Estimates for ideal, clean interfaces

Compound  Method  Remark  Work of interfacial separation [J/m^2]
P-4m2 AlInAs2(001) [zincblende (100)] on P-4m2 AlInP2(100) [zincblende (110)]  ML-estimated r²SCAN+rVV10  -  0.92
NdTe (100) on top of PbTe (100)  ML-estimated r²SCAN+rVV10  this method failed a lab check: work of separation  0.89